Rough figures, taken from calculations and perturbed at random

A vacancy–Nb defect pair (V_Hf–Nb_Hf) in m-HfO₂ was studied in approximate HSE (remark: the host may rearrange around Nb_Hf–v_Hf(0); Nb_Hf–v_Hf can rearrange into a lower defect; the host may rearrange around v_Hf(0)), where its binding energy (neutral pair from neutral constituents, energy cost of separating the pair) equals 2.48 eV.

Within approximate HSE, a Zr–Fe defect pair (Zr_Ga–Fe_Ga) in β-Ga₂O₃ is found to have a binding energy ((Fe_Ga–Zr_Ga)⁰ formed from Fe_Ga¹⁻ + Zr_Ga¹⁺, energy cost of separating the pair) of 0.15 eV.

A P–B defect pair (P_Si–B_C) in 4H-CSi was studied in approximate HSE, where its binding energy (Fermi level at the valence band maximum, energy cost of separating the pair) equals 0.73 eV.